fcc Zn, dilute In impurity by ML-r2SCAN -> enthalpy of dissolution of the solute from its elemental form 0.52 eV
NbCTe (space group R-3m, No. 166) by ML-r²SCAN+rVV10 -> formation energy -0.46 eV per atom
Rb3Ac2NpN6 (space group P4/m) by ML-r²SCAN+rVV10 -> hole effective mass mh* 1.53 mₑ
Ta3TeBr7 (space group P3m1, No. 156), at 300 K by ML-r²SCAN+rVV10 -> monoisotopic lattice thermal conductivity 3.6 W m⁻¹ K⁻¹
In0.25Al0.375Ga0.375As/In0.0625Al0.9375As0.4375Sb0.5625 on GaSb(001) by ML-HSE06+SOC (remark: this method failed a lab check) -> conduction band offset Ec(In0.0625Al0.9375As0.4375Sb0.5625) − Ec(In0.25Al0.375Ga0.375As) 0.66 eV
CoNiIr4Rh9 (space group R3) by ML-r²SCAN, quasi-harmonic to first order -> direction-averaged linear expansion coefficient αL(300 K) computed with the r2SCAN functional 8.3 ×10⁻⁶ K⁻¹
CaWON2 (space group P1, No. 1) by ML-HSE06 -> electronic contribution to the dielectric constant 7.90
Sb3Y (space group P2/m, No. 10) by ML-r2SCAN -> formation energy -0.65 eV per atom